Rough figures, taken from calculations and perturbed at random

* 4H-carborundum, C–vacancy defect pair (C_Si–V_Si): approximate hybrid DFT (HSE06) (remark: C_Si–v_Si can rearrange into a lower defect; v_Si can rearrange into a lower defect) pairing energy for C_Si^{×} + V_Si′′′ ⇌ (C_Si–V_Si)′′′ (positive = bound) 0.25 eV
* wurtzite gallium mononitride, In–P defect pair (In_Ga–P_N): approximate hybrid DFT (HSE06) pairing energy for p-type limit, E_F = E_v (positive = bound) 0.07 eV
* α-Al2O3 [R-3c], F on O's site next to a vacancy of Al: approximate hybrid DFT (HSE06) (remark: F_O–v_Al(+3) can rearrange into a lower defect; the host may rearrange around F_O–v_Al(+3); v_Al(+3) can rearrange into a lower defect; the host may rearrange around v_Al(+3); v_Al can rearrange into a lower defect) pairing energy for p-type limit, E_F = E_v (positive = bound) -0.03 eV
* ferroelectric orthorhombic hafnium(IV) oxide, C–vacancy defect pair (C_O–V_O): approximate hybrid DFT (HSE06) (remark: the host may rearrange around C_O–v_O(+6); C_O–v_O(+6) may not be converged; the host may rearrange around C_O(+4)) pairing energy for C_O^{••••} + V_O^{••} ⇌ (C_O–V_O)^{••••••} (positive = bound) -0.44 eV
* alpha-quartz silicon(IV) oxide [P3_221], Al–C defect pair (Al_Si–C_O): approximate hybrid DFT (HSE06) (remark: Al_Si–C_O(0) has rearranged away from the named sites) pairing energy for neutral defects (positive = bound) 2.59 eV
* β-Ga2O3 [C2/m], Al on Ga's site next to Be on Ga's site: approximate hybrid DFT (HSE06) pairing energy for Al_Ga^{×} + Be_Ga^{×} ⇌ (Al_Ga–Be_Ga)^{×} (positive = bound) -0.52 eV
* ordered Hf0.5Zr0.5O2 [Pc], Sr–H defect pair (Sr_Hf–H_i), compositionally ordered alloy: approximate hybrid DFT (HSE06) pairing energy for E_F = E_v + E_g/2 (positive = bound) 0.48 eV
* ZnTe [F-43m], vacancy of Te next to a vacancy of Te: approximate hybrid DFT (HSE06) (remark: v_Te–v_Te can rearrange into a lower defect; v_Te can rearrange into a lower defect) pairing energy for V_Te^{••} + V_Te^{••} ⇌ (V_Te–V_Te)^{••••} (positive = bound) -1.07 eV
* rhombohedral lanthanum aluminium oxide, Ca–F defect pair (Ca_La–F_O): approximate hybrid DFT (HSE06) pairing energy for Ca_La^{×} + F_O^{•} ⇌ (Ca_La–F_O)^{•} (positive = bound) 0.25 eV
* zinc-blende GaAs [F-43m], Mg on Ga's site next to a vacancy of As: approximate hybrid DFT (HSE06) (remark: v_As can rearrange into a lower defect) pairing energy for Mg_Ga′ + V_As′ ⇌ (Mg_Ga–V_As)′′ (positive = bound) 0.21 eV
* zinc-blende indium monophosphide [F-43m], O–Si defect pair (O_P–Si_In): approximate hybrid DFT (HSE06) pairing energy for O_P^{•} + Si_In^{•} ⇌ (O_P–Si_In)^{••} (positive = bound) 0.26 eV
* baddeleyite (zirconium(IV) oxide), C–La defect pair (C_O–La_Zr): approximate hybrid DFT (HSE06) pairing energy for C_O^{×} + La_Zr′ ⇌ (C_O–La_Zr)′ (positive = bound) 0.6 eV
* wurtzite aluminium nitride, Ca–Li defect pair (Ca_Al–Li_Al): approximate hybrid DFT (HSE06) pairing energy for Ca_Al^{×} + Li_Al^{×} ⇌ (Ca_Al–Li_Al)^{×} (positive = bound) 1.17 eV
* BN [F-43m], Mg on B's site next to a vacancy of B: approximate hybrid DFT (HSE06) (remark: Mg_B–v_B(0) can rearrange into a lower defect; Mg_B–v_B can rearrange into a lower defect) pairing energy for Mg_B^{×} + V_B^{×} ⇌ (Mg_B–V_B)^{×} (positive = bound) 1.18 eV
* diamond cubic Si [Fd-3m], Sb on Si's site next to Zn on Si's site: approximate hybrid DFT (HSE06) pairing energy for Sb_Si^{•} + Zn_Si′ ⇌ (Sb_Si–Zn_Si)^{×} (positive = bound) 0.47 eV
* molybdenite (moly disulfide) [P6_3/mmc], P–P defect pair (P_S–P_S): approximate hybrid DFT (HSE06) (remark: P_S–P_S(-2) has its parts in two layers) pairing energy for P_S′ + P_S′ ⇌ (P_S–P_S)′′ (positive = bound) -0.39 eV
* cubic diamond (carbon), P–vacancy pair (P_C–V_C): approximate hybrid DFT (HSE06) pairing energy for P_C^{•} + V_C′ ⇌ (P_C–V_C)^{×} (positive = bound) 5.52 eV
* bixbyite diindium trioxide, Ga–O defect pair (Ga_In–O_i): approximate hybrid DFT (HSE06) pairing energy for E_F = E_v + E_g/2 (positive = bound) 0.33 eV
* InGaZnO4 [P2/m], Sn on Ga's site next to interstitial O, an ordered alloy: approximate hybrid DFT (HSE06) pairing energy for Sn_Ga^{•} + O_i′′ ⇌ (Sn_Ga–O_i)′ (positive = bound) 1.3 eV